{"compound": "CaNdCo2", "space_group": "R3m", "system": "(01-12) surface", "method": "ML-RPBE", "RPBE-calculated hydrogen adsorption energy ΔE_H* [eV]": -0.6}
{"compound": "Cd5SrO6", "space_group": "C2/m", "system": "Cd migration by the vacancy mechanism, charge: 2, path: the easiest", "method": "ML-r²SCAN on a learned potential's paths", "diffusion barrier [eV]": 1.2}
{"compound": "SnSm2Sb", "space_group": "P-6m2, No. 187", "method": "ML-r2SCAN", "remark": "4f levels left out", "estimated E_gap [eV]": 0.0}
{"compound": "copper aluminum ditelluride (103) [I-42d]/copper gallium sulfide (101) [I-42d]", "method": "ML-r²SCAN+rVV10 with HSE06 band edges", "valence-band edge of CuAlTe2 above that of CuGaS2 [eV]": 0.5}
{"compound": "Co0.5Al0.22Si0.11B0.17 amorphous alloy", "method": "ML-r2SCAN", "remark": "a learned potential made the glass", "mass density ρ_m [g cm⁻³]": 6.4}
{"compound": "Ti6Ba7O19", "space_group": "P3, No. 143", "system": "point defect V_Ti (q = 0), titanium-rich environment", "method": "ML-r2SCAN", "E_form [eV]": 12.3}
{"compound": "LaNiO2Al", "space_group": "Imm2, No. 44", "method": "ML-r2SCAN", "unscreened plasma frequency [eV]": 2.1}
{"compound": "CsSeO2Cl", "space_group": "P2_1/m, No. 11", "system": "V_Se migration, ion charge: 3, path: the easiest", "method": "ML-r²SCAN on a learned potential's paths", "diffusion barrier [eV]": 0.8}